Within ML-r2SCAN+rVV10, ScAgP2Se6 in bilayer form (remark: this method failed a lab check) is found to have a work of separation of 0.25 J/m2.
melt-quenched amorphous silicon yttrium strontium oxide (Si0.7Y0.23Sr0.07O1.815) was studied in ML-r2SCAN with HSE06's shift (remark: a learned potential made the glass; this method failed a lab check), where its predicted Eg (Tauc) equals 6.6 eV.